Machine-learning estimates, not calculations

Pnma NaMgF3(001) on P42/mnm MgH2(100) was studied in estimated r²SCAN+rVV10, where its ideal work of separation equals 1.26 J m⁻². Within estimated r²SCAN+rVV10, cubic Nb3Sn (110) grown on perovskite NdGaO3 (100) (remark: this method failed a lab check: work of separation) is found to have an ideal work of separation of 2.86 J m⁻². Within estimated r²SCAN+rVV10, hexagonal VB2 (10-12) grown on cubic TaIr3 (100) is found to have an ideal work of separation of 5.25 J m⁻². bcc V (100) grown on cubic SrTiO3 (100) was studied in estimated r²SCAN+rVV10 (remark: this method failed a lab check: work of separation), where its ideal work of separation equals 2.84 J m⁻². Within estimated r²SCAN+rVV10, P-6m2 MoP(10-11) on P63/mmc Ti2InN(0001) is found to have an ideal work of separation of 4.7 J m⁻². Within estimated r²SCAN+rVV10, Cmcm Pd3Te2(110) on P63/mmc Ti2GaN(0001) is found to have an ideal work of separation of 4.1 J m⁻². Within estimated r²SCAN+rVV10, C49 ZrSi2 (010) grown on cubic BaS (100) (remark: this method failed a lab check: work of separation) is found to have an ideal work of separation of 1.07 J m⁻². cubic ScNiBi (110) grown on hexagonal BeO (11-20) was studied in estimated r²SCAN+rVV10, where its ideal work of separation equals 0.53 J m⁻². Within estimated r²SCAN+rVV10, hexagonal Nb3Se4 (10-10) grown on rhombohedral Ba2NF (0001) (remark: this method failed a lab check: work of separation) is found to have an ideal work of separation of 0.76 J m⁻². a Be (0001) coating on Mo2C (111) was studied in estimated r²SCAN+rVV10 (remark: this method has passed no lab check, and failed one on pairs that react), where its ideal work of separation equals 3.14 J m⁻². cubic YH2 (110) grown on tetragonal CuGaS2 (110) was studied in estimated r²SCAN+rVV10 (remark: this method failed a lab check: work of separation), where its ideal work of separation equals 1.8 J m⁻². Within estimated r²SCAN+rVV10, Na(110) on HfSi2(111) (C49 structure) (remark: this method has passed no lab check, and failed one on pairs that react) is found to have an ideal work of separation of 1.24 J m⁻². an Ag (001) coating on SrO (110) was studied in estimated r²SCAN+rVV10 (remark: this method failed a lab check: a work of adhesion's change between two substrates), where its ideal work of separation equals 0.99 J m⁻². rhombohedral MoB2 (10-14) grown on TiSi2 (001) [Cmcm] was studied in estimated r²SCAN+rVV10, where its ideal work of separation equals 2.85 J m⁻². Within estimated r²SCAN+rVV10, tetragonal Ir3Si (101) grown on hexagonal Mg (0001) is found to have an ideal work of separation of 3.53 J m⁻². bcc Nb (110) grown on AuCu3-type TmIn3 (100) was studied in estimated r²SCAN+rVV10, where its ideal work of separation equals 2.99 J m⁻².